Surrogate-model predictions

ML-HSE06 gives F on O's site next to P on O's site in α-quartz SiO2 (space group P3221) a complex binding energy ((F_O-P_O)⁺ formed from F_O⁺ + P_O⁰, > 0 is attractive) of 0.97 eV.